ML-PBEsol+U gives Mg(HSeO₃)₂ (P2₁/c, No. 14) (remark: without LO-TO splitting) an ω_max(Γ) of 3112 cm⁻¹.